{"formula": "non-crystalline silicon-carbon (73 at.% Si and 27 at.% C, 2.301 g/cm3)", "xc": "ML-r2SCAN+rVV10", "remark": "a learned potential made the glass", "Young's modulus [GPa]": 135}
{"formula": "amorphous Fe88Si6Sn6 oxynitride with 35% N", "xc": "ML-r2SCAN+rVV10", "remark": "a learned potential made the glass", "Young's modulus [GPa]": 114}
{"formula": "non-crystalline Se0.46Ge0.3Sb0.24", "xc": "ML-r2SCAN+rVV10", "remark": "a learned potential made the glass", "Young's modulus [GPa]": 26.6}
{"formula": "amorphous Si50B40Ir10 oxide", "xc": "ML-r2SCAN+rVV10", "remark": "a learned potential made the glass", "Young's modulus [GPa]": 46.4}
{"formula": "non-crystalline Y0.95Hf0.05Ox", "xc": "ML-r2SCAN+rVV10", "remark": "a learned potential made the glass", "Young's modulus [GPa]": 114}
{"formula": "non-crystalline Sn0.6In0.28Al0.06Zn0.06O1.77", "xc": "ML-r2SCAN+rVV10", "remark": "a learned potential made the glass", "Young's modulus [GPa]": 123}
{"formula": "a-Zr0.68Ir0.2Ta0.12", "xc": "ML-r²SCAN", "remark": "a learned potential made the glass; the modulus is about 15% above a fully relaxed glass's", "Young's modulus [GPa]": 85}
{"formula": "amorphous Si64Zr26Ge6Ca4 oxide", "xc": "ML-r2SCAN+rVV10", "remark": "a learned potential made the glass", "Young's modulus [GPa]": 70}